Mn3O2(TeO3)2 (C2/m); ML-r2SCAN+U+rVV10; compression modulus: 56 GPa
Li2Mg2Sc (P42/mnm); ML-r2SCAN; compression modulus: 31.5 GPa
C22H28N4O6 (P-1); ML-r2SCAN+rVV10; compression modulus: 14.1 GPa
Ti4OsAg3 (P4/mmm); ML-r2SCAN; compression modulus: 137 GPa
ZnSi6Mg2 (C2/m); ML-r2SCAN; compression modulus: 76 GPa
Sr2Ca6IrAu (Fm-3m); ML-r2SCAN; compression modulus: 26.8 GPa
NaCaZrScO5 (R3m); ML-r2SCAN; compression modulus: 114 GPa
Ba5Ca4Ni7Ge8 (P42/m); ML-r2SCAN; compression modulus: 52 GPa
Ru2GeSi (Fm-3m); ML-r2SCAN; compression modulus: 258 GPa
Bi3Te2As3Se6 (I4/mmm); ML-r2SCAN; compression modulus: 33.4 GPa
MgIr6Al5 (Pmma); ML-r2SCAN; compression modulus: 236 GPa
Zr4CoGe3 (Pm); ML-r2SCAN; compression modulus: 132 GPa
CaEuTi2N4 (Pmm2); ML-r2SCAN; compression modulus: 139 GPa
Tb5Sn2PbBr (P63/mcm); ML-r2SCAN; compression modulus: 62 GPa
Ti13Al2In3Au18 (C2/m); ML-PBEsol; compression modulus: 148 GPa
MnSbO(BO3) (Pnma); ML-r2SCAN+U; compression modulus: 72 GPa
Li6Zr2V4Cr3O17 (I-4m2); ML-r2SCAN+U; compression modulus: 155 GPa
BaCa2La2MgTa9Ge2 (P-1); ML-r2SCAN; compression modulus: 58 GPa
Cr3Ni3Rh2 (Immm); ML-PBEsol; compression modulus: 257 GPa
CaMgO2 (calcium magnesium oxide) (C2/m); ML-r2SCAN; compression modulus: 131 GPa
Ga3NbSe2S2 (Cmm2); ML-r2SCAN; compression modulus: 23.0 GPa
Zr6B4TaBi3 (Pmm2); ML-r2SCAN; compression modulus: 123 GPa
SrYTa15AlFe (Amm2); ML-r2SCAN; compression modulus: 125 GPa
MgUTe2Cl4 (P-3); ML-r2SCAN+rVV10; compression modulus: 21.2 GPa